ML-HSE06+SOC gives the InAs0.5625P0.3125Sb0.125/In0.6875Al0.3125As heterojunction on InAs(001) (remark: this method failed a lab check) a CBO (second layer relative to the first layer) of 0.25 eV. ML-HSE06+SOC gives the In0.5Al0.5P/In0.5625Ga0.4375P heterojunction on GaAs(110) (remark: this method failed a lab check) a CBO (second layer relative to the first layer) of -0.01 eV. ML-HSE06+SOC predicts that the In0.5625Ga0.4375As/In0.625Al0.375P heterojunction on AlAs(001) (remark: this method failed a lab check) has a CBO (second layer relative to the first layer) of 0.73 eV. ML-HSE06+SOC gives the In0.625Ga0.375As/Ga0.375Al0.625As heterojunction on InAs0.25P0.75(001) (remark: this method failed a lab check) a CBO (second layer relative to the first layer) of 0.82 eV. ML-HSE06+SOC gives the In0.25Al0.75As/In0.1875Al0.625Ga0.1875As0.6875Sb0.3125 heterojunction on InP(001) (remark: this method failed a lab check) a CBO (second layer relative to the first layer) of 0.07 eV. ML-HSE06+SOC predicts that the GaAs0.5Sb0.5/GaAs0.25Sb0.75 heterojunction on In0.125Ga0.875As(001) (remark: this method failed a lab check) has a CBO (second layer relative to the first layer) of 0.07 eV. ML-HSE06+SOC gives the Si0.09375Ge0.90625/AlAs heterojunction on Si0.25Ge0.75(001) (remark: this method failed a lab check) a CBO (second layer relative to the first layer) of -0.12 eV. ML-HSE06+SOC predicts that the In0.0625Ga0.9375As0.0625Sb0.9375/In0.9375Al0.0625As heterojunction on InAs(001) (remark: this method failed a lab check) has a CBO (second layer relative to the first layer) of -0.70 eV.